# Approximate values from a learned model (not simulated directly)

Task: estimate the ML-r2SCAN and r2SCAN+rVV10 result for monoclinic Sr3TiFeS6 [P2/c, no. 13].
Answer: static dielectric constant ε_0 21.6